Approximate values: calculated results with some random noise added.

Approximate hybrid DFT (HSE06) predicts the E_bind for neutral pair from neutral constituents (energy released on pairing) for the La_Zr–Va_O complex in monoclinic ZrO2 (P21/c, no. 14) to be 3.99 eV.
Q: What is the approximate DFT (r2SCAN) migration energy barrier along the [0 0 1] direction for migration of the Sc_Zr–Va_Zr pair in monoclinic ZrO2 (P21/c, no. 14, q = -5) (remark: The guest and the vacancy have formal charges of one sign, so they may repel, and be kept together only by the definition)? A: about 2.42 eV.
Evaluating the (2+/+) CTL above the VBM for the Hf_Al–Ti_Al complex in w-AlN with approximate DFT (r2SCAN) gives about 2.55 eV.
Within the approximate DFT (r2SCAN) approximation, the minimum energy found with respect to the nearest pair for charge +1 and defect–defect distance 4.01 Å for the As_Ge–Si_Ge complex in Ge-I takes the value about 0.0 eV.
For the E_bind for neutral pair from neutral constituents (energy released on pairing) of the F_O–N_O complex in rhombohedral perovskite LaAlO3, approximate hybrid DFT (HSE06) yields 3.27 eV.
Applied to palladium hopping between interstitial positions in β-Ga2O3 (C2/m, no. 12, q = +2), approximate DFT (r2SCAN) gives the upper bound to the energy barrier for migration in three dimensions as about 1.8 eV.
Estimated E_bind for Fermi energy at the valence band edge (energy released on pairing) for Ga on Al's site next to Ge on Al's site in α-Al2O3 (R-3c) (approximate hybrid DFT (HSE06)): 0.15 eV.
For migration of the Si_Ta–Va_Ta pair in bcc Ta (Im-3m, no. 229), the approximate DFT (r2SCAN) binding energy between a solute atom and a vacancy (positive if favourable) is 0.52 eV.
Turning to Ir(001) on TiO2(101) (rutile structure), the approximate r2SCAN+rVV10 with HSE06 band edges electron injection barrier amounts to about 1.9 eV.
Method: approximate DFT (r2SCAN); property: Arrhenius activation energy for diffusion; structure: migration of the Ti_Mo–Va_Mo pair in bcc Mo (Im-3m, no. 229); value: about 4.7 eV.
For reference, the approximate PBE0 (+/0) CTL above the VBM for the Va_Mg defect in B1 MgO is about 0.65 eV.
Within approximate hybrid DFT (HSE06), the migration energy barrier along the [0 1 0] direction for platinum hopping between interstitial positions in ordered crystalline InGaZnO4 (P2/m, no. 10, q = +2) comes to about 2.28 eV.
When La migration by the interstitial mechanism in HfO2 (P21/c, monoclinic, charge +3) (remark: In r2SCAN a form with the displaced host atom further from the guest, or the host further rearranged, lies up to 0.1 eV below the lowest compact form) is treated with approximate DFT (r2SCAN), the migration energy barrier along the [1 1 0] direction is about 1.8 eV.
If approximate HSE06+SOC is used for the Si/amorphous Ti0.50Si0.50 interface (sample 13) with C in place of Si at site 4 of layer 1 (neighboring atoms: 3 Ti and 3 Si), the resulting electron Schottky barrier shift ΔφBn is about 0.07 eV.
